Surrogate-model predictions

I4₁md NbAs(001)/Fm3̄m Pd(111) stack
functional: surrogate r²SCAN+rVV10
work per unit area to separate the interface into two free surfaces: 5.11 J/m2

P-3m1 Ag2F(01-11) on Immm V3B4(110)
functional: surrogate r²SCAN+rVV10
work per unit area to separate the interface into two free surfaces: 2.37 J/m2

Fm-3m Ag(100) on I-42d CuInS2(110)
functional: surrogate r²SCAN+rVV10
remark: this method failed a lab check: work of separation
work per unit area to separate the interface into two free surfaces: 1.11 J/m2

Im3̄m W(110)/Pnnm Ti₂Se(110) stack
functional: surrogate r²SCAN+rVV10
work per unit area to separate the interface into two free surfaces: 3.76 J/m2

Fm-3m VH2(111) on P63/mmc WSe2(0001)
functional: surrogate r²SCAN+rVV10
remark: this method failed a lab check: work of separation
work per unit area to separate the interface into two free surfaces: 0.34 J/m2

I-43d Y2C3(110) on Cmcm TiSi2(001)
functional: surrogate r²SCAN+rVV10
work per unit area to separate the interface into two free surfaces: 2.22 J/m2

I4₁md NbP(001)/Fm3̄m KBr(100) stack
functional: surrogate r²SCAN+rVV10
remark: this method failed a lab check: work of separation
work per unit area to separate the interface into two free surfaces: 0.62 J/m2

Pm3̄m NbO(100)/R3̄ Ba₂BiSbO₆(112̄0) stack
functional: surrogate r²SCAN+rVV10
remark: this method failed a lab check: work of separation
work per unit area to separate the interface into two free surfaces: 2.74 J/m2